# Learned estimates of DFT results for known or invented materials (not calculations)

ML-r2SCAN+rVV10 with HSE06 band edges run on MoSeS (#164), As substituting for Se, optimal growth conditions for forming the defect (remark: further charges may be stable) finished: energy of formation for net charge -1 with the electron chemical potential at the VBM = 0.98 eV